# Approximate values from a learned model for possibly hypothetical materials

glassy 86.9Sc2O3·13.1SiO2 by ML-r2SCAN+rVV10 (remark: a learned potential made the glass) → formation energy per atom (E_form) -3.7 eV atom⁻¹
junction between In0.6875Al0.3125As0.3125P0.6875 and Al0.5625Ga0.4375As0.375Sb0.625, coherently strained to (110)-oriented InP by ML-HSE06 + spin-orbit coupling (remark: this method failed a lab check) → CBO (second layer − the first layer) 0.4 eV
Ni7Ba2F18 (1-10) surface [P-1], from the bulk band edges by ML-r2SCAN+U → VBM depth below vacuum 7.5 eV
InGaP2(001) covered by Er5Ga3 by ML-r2SCAN with HSE06 band edges (remark: this method failed a lab check; 4f levels left out) → electron Schottky barrier 0.5 eV